Machine-learning estimates, not calculations

| Formula | Symmetry | System | Functional | Remark | Result |
|---|---|---|---|---|---|
| 4H-silicon carbide | #186 | (Se_{C} + Si_{C}) complex | estimated HSE06 | - | binding energy (positive if they attract) (Se_C(0) + Si_C(0) → Se_C–Si_C(0)) -0.02 eV |
| monoclinic ZrO2 | P21/c | Li on Zr's site next to interstitial Cu | ML-HSE06 | - | binding energy (positive if they attract) (Li_Zr(-2) + Cu_i(+2) → Li_Zr–Cu_i(0)) 2.57 eV |
| ferroelectric orthorhombic hafnia | - | (Lu_{Hf} + S_{O}) complex | estimated HSE06 | shallow levels aren't counted | transition level above valence band (+7/+5) 0.61 eV |
| alpha-aluminum oxide | - | (Fe_{Al} + Oᵢ) complex | surrogate HSE06 | - | binding energy (positive if they attract) (Fe_Al(0) + O_i(+1) → Fe_Al–O_i(+1)) 0.62 eV |